Estimated by a model fitted to DFT

compound & space group & case & theory & result \\
\hline
ZnO & - & Si_O–N_i pair & surrogate HSE06 & binding energy of the complex for Si_O^{••••} + N_i^{•} ⇌ (Si_O-N_i)^{•••••} (isolated defects minus complex) 2.5 eV \\
alpha-quartz SiO2 & - & Ca_Si–Vac_Si pair & ML-predicted HSE06 & binding energy of the complex for Ca_Si′′ + Vac_Si^{×} ⇌ (Ca_Si-Vac_Si)′′ (isolated defects minus complex) 2.96 eV \\
wurtzite GaN & P63mc & C on N's site next to Y on Ga's site & ML-HSE06 & binding energy of the complex for C_N^{×} + Y_Ga^{×} ⇌ (C_N-Y_Ga)^{×} (isolated defects minus complex) 0.18 eV \\
GaAs & - & Ga_As–Li_Ga pair & ML-estimated HSE06 & binding energy of the complex for Fermi level at the conduction band minimum (isolated defects minus complex) -1.02 eV \\
4H-SiC & P63mc & C on Si's site next to interstitial Cu & ML-predicted HSE06 & binding energy of the complex for C_Si^{×} + Cu_i^{×} ⇌ (C_Si-Cu_i)^{×} (isolated defects minus complex) 1.55 eV \\
θ-Al2O3 & C2/m, #12 & Be_Al–C_i pair & ML-estimated HSE06 & binding energy of the complex for Be_Al^{×} + C_i^{••} ⇌ (Be_Al-C_i)^{••} (isolated defects minus complex) 2.48 eV \\
o-HfO2 & Pca2_1, #29 & Mn_Hf–H_i pair & estimated HSE06 & binding energy of the complex for Mn_Hf^{×} + H_i^{•} ⇌ (Mn_Hf-H_i)^{•} (isolated defects minus complex) 0.2 eV \\
tetragonal GeO2 & - & interstitial H atom adjacent to an interstitial vanadium atom & surrogate HSE06 & binding energy of the complex for neutral pair from neutral constituents (isolated defects minus complex) 0.88 eV \\
Si2N2O & Cmc21 & F on O's site next to Zn on Si's site & ML-predicted HSE06 & binding energy of the complex for F_O^{•} + Zn_Si^{×} ⇌ (F_O-Zn_Si)^{•} (isolated defects minus complex) 1.21 eV \\
β-Si3N4 & - & O_N–Li_i pair & ML-estimated HSE06 & binding energy of the complex for O_N′ + Li_i′ ⇌ (O_N-Li_i)′′ (isolated defects minus complex) 2.11 eV \\
Si & - & P_Si–Na_i pair & surrogate HSE06 & binding energy of the complex for neutral pair from neutral constituents (isolated defects minus complex) 0.07 eV \\
B3 AlAs & - & Br on As's site next to interstitial H & estimated HSE06 & binding energy of the complex for Br_As^{••} + H_i′ ⇌ (Br_As-H_i)^{•} (isolated defects minus complex) 1.4 eV \\
c-BN & - & La_B–B_i pair & ML-estimated HSE06 & binding energy of the complex for La_B^{×} + B_i^{•} ⇌ (La_B-B_i)^{•} (isolated defects minus complex) 0.81 eV \\
wurtzite AlN & P63mc & K on Al's site next to a vacancy of Al & ML-predicted HSE06 & binding energy of the complex for K_Al^{×} + Vac_Al^{•} ⇌ (K_Al-Vac_Al)^{•} (isolated defects minus complex) 3.2 eV \\
2H-WSe2 & P6_3/mmc, #194 & Cd_W–H_i pair & ML-predicted HSE06 & binding energy of the complex for Cd_W′′ + H_i^{×} ⇌ (Cd_W-H_i)′′ (isolated defects minus complex) 0.98 eV \\
monoclinic ZrO2 & P2_1/c, #14 & B_Zr–Fe_i pair & estimated HSE06 & binding energy of the complex for B_Zr′′ + Fe_i′ ⇌ (B_Zr-Fe_i)′′′ (isolated defects minus complex) 1.49 eV \\
HfZrO4 & Pc, #7 & Ti_Hf–W_Hf pair, compositionally ordered alloy & estimated HSE06 & binding energy of the complex for Ti_Hf^{×} + W_Hf^{×} ⇌ (Ti_Hf-W_Hf)^{×} (isolated defects minus complex) 0.11 eV \\
C & Fd-3m & Zn on C's site next to interstitial Ni & ML-estimated HSE06 & binding energy of the complex for Zn_C′′ + Ni_i^{×} ⇌ (Zn_C-Ni_i)′′ (isolated defects minus complex) 1.22 eV \\
beta-Ga2O3 & C2/m, #12 & Y_Ga–Co_i pair & ML-estimated HSE06 & binding energy of the complex for Y_Ga^{×} + Co_i^{•} ⇌ (Y_Ga-Co_i)^{•} (isolated defects minus complex) 0.05 eV \\
zircon-type HfSiO4 & - & Mn_Si–Mn_i pair & ML-HSE06 & binding energy of the complex for neutral pair from neutral constituents (isolated defects minus complex) 3.74 eV \\
bixbyite In2O3 & - & Mo_In–Vac_O pair & ML-HSE06 & binding energy of the complex for Mo_In^{•••} + Vac_O^{••} ⇌ (Mo_In-Vac_O)^{•••••} (isolated defects minus complex) -1.91 eV \\
cubic Sc2O3 & Ia-3, #206 & N_O–Cl_i pair & estimated HSE06 & binding energy of the complex for N_O^{••} + Cl_i^{•} ⇌ (N_O-Cl_i)^{•••} (isolated defects minus complex) 0.52 eV \\
MgO & Fm-3m & Y on Mg's site next to interstitial Cu & ML-HSE06 & binding energy of the complex for Y_Mg^{•} + Cu_i^{•} ⇌ (Y_Mg-Cu_i)^{••} (isolated defects minus complex) -0.32 eV \\
zinc-blende GaP & F-43m & Cl on P's site next to Sn on Ga's site & estimated HSE06 & binding energy of the complex for Fermi level at the conduction band minimum (isolated defects minus complex) 0.73 eV \\